Every entry in this file is a machine-learned estimate of what the listed functional would return, not a calculated or measured result. Some random noise has been added.

For sulfur substituting for Se directly beside tin substituting for Mo in ML MoSe2 (remark: all defects neutral), estimated HSE06 gives the defect-defect binding energy as 0.4 eV.
[estimated r2SCAN+rVV10] The relaxed separation work for In (101) on Al2O3 (0001) (corundum structure) with chlorine at a coverage of 1/2 ML where the two meet (remark: this method failed a lab check: a work of adhesion's change between two substrates) is about 1.5 J/m2.
Our estimated r²SCAN estimate of the segregation energy (final minus initial energy as the dopant leaves the semiconductor interior for the best interface site) for the VNi2/Ge (001) interface with an interstitial fluorine atom (remark: an idealized interface) is -0.94 eV.
The segregation energy (energy change on moving the dopant from inside the semiconductor to its most stable interface site) that estimated r²SCAN assigns to a single nitrogen interstitial sitting between the a-Tm0.9Zn0.1O1.45 film and the Ge (001) surface (remark: an idealized interface; a learned potential made the glass) is about -1.02 eV.
Estimated HSE06 predicts the neutral-pair binding energy for an added gold atom on top of the layer with the hydrogen adatom as its nearest neighbour in ML WSe2 to be about 2.48 eV.
What does estimated r²SCAN give for the dopant segregation energy of YSi on Ge (110) with one sulfur atom in place of a host Ge atom at the interface (remark: an idealized interface)? -3.6 eV.
The value we adopt for the estimated r²SCAN impurity-modified work of separation of the NiAl (110)/Ni2Si (210) (Co2Si structure) stack with boron at 1/4 monolayer coverage between the layers (remark: not checked against measurements) is about 2.8 J/m2.
Note that the estimated HSE06 Eb (neutral defects, energy released on pairing) for a complex of germanium substituting for indium and vanadium substituting for indium in bixbyite In2O3 (Ia-3, no. 206) is -0.7 eV.
The association energy for neutral pair from neutral constituents (> 0 is attractive) obtained with estimated HSE06 for the (P(N)–Au(i)) defect complex in wurtzite AlN is 1.3 eV.
Our estimated HSE06 estimate of the binding energy (positive if they attract) (between neutral defects) for C on Zn's site next to interstitial Ta in zinc-blende ZnS (F-43m) is 6.3 eV.
Density functional theory with estimated HSE06 puts the complex binding energy for neutral defects (isolated defects minus complex) for a germanium vacancy defect next to tantalum on the germanium site in zinc-blende SiGe (F$\bar{4}$3m, ordered alloy structure) at about 2.7 eV.
The predicted association energy for neutral pair from neutral constituents (energy cost of separating the pair) for Sb on In's site next to interstitial Cl in CuAu-I ordered InGaAs2 (P-4m2, an ordered alloy), using estimated HSE06, is 0.5 eV.
Evaluating the binding energy Eb (neutral defects, energy cost of separating the pair) for a complex of a substitutional magnesium impurity and platinum in an interstitial position in C (Fd-3m, No. 227) with estimated HSE06 gives about 10.2 eV.
Density functional theory with estimated HSE06 puts the total association energy (energy released when the vacancy and all dopants come together, all species neutral) for a dopant-vacancy complex of composition Sb3AlV in diamond-cubic Ge (Fd-3m) at about 4.8 eV.
For a system consisting of Sc_i-Mg_Ti in antiferrodistortive SrTiO3, the estimated HSE06 E_b (positive = bound) for neutral defects is 4.27 eV.
Density functional theory with estimated r²SCAN puts the segregation energy (energy change on moving the dopant from inside the semiconductor to its most stable interface site) for the WB2 (relaxed from COD 1510852)/Si (111) heterointerface hosting a single zinc interstitial (remark: an idealized interface) at about -1.8 eV.
The binding energy for neutral pair from neutral constituents (positive means attraction) for the C_O–Cu_i pair in tetragonal stannous oxide, according to estimated HSE06, is about 0.9 eV.
